amorphous Fe80Ti20 oxynitride with 39% N by ML-r2SCAN+rVV10 (remark: a learned potential made the glass) -> E 122 GPa
amorphous Al75Ba25 oxynitride with 30% N by ML-r2SCAN+rVV10 (remark: a learned potential made the glass) -> E 104 GPa
amorphous In26Ge7Ga4Te63 by ML-r2SCAN+rVV10 (remark: a learned potential made the glass) -> E 25.4 GPa
a-Ta₀.₆₈Hf₀.₁₅Al₀.₁Nb₀.₀₇O₂.₃₂₅ by ML-r2SCAN+rVV10 (remark: a learned potential made the glass) -> E 97 GPa
B₂₀Ni₇₃P₇ amorphous alloy by ML-DFT-r2SCAN (remark: a learned potential made the glass; the modulus is about 15% above a fully relaxed glass's) -> E 133 GPa
a-Zr₀.₅₅Al₀.₂₉Mg₀.₁₆O₁.₆₉₅ by ML-r2SCAN+rVV10 (remark: a learned potential made the glass) -> E 140 GPa
a-Zn₀.₄₅Ga₀.₂₆Sn₀.₁₅Al₀.₁₄O₁.₃₅ by ML-r2SCAN+rVV10 (remark: a learned potential made the glass) -> E 110 GPa
a-Nb₀.₅₆Hf₀.₂₅La₀.₁₉O₂.₁₈₅ by ML-r2SCAN+rVV10 (remark: a learned potential made the glass) -> E 88 GPa